Estimates, from a fitted model

Columns: ML-estimated formation enthalpy [eV/atom]; ML-estimated melting point [K]; ML-estimated thermal conductivity [W/(m K)]
KZnH3: -0.24 590 2.8
GaH3: 0.17 230 6.0
Na2NiF6: -2.27 750 2.3
NdGaH6: -0.23 750 2.8
H2N: -0.13 250 4.3
Zn3Ag3SnF13: -2.18 870 1.1
MgZn2-type ErOs2: -0.31 2700 11
Eu3Tm4S9: -2.40 1900 1.8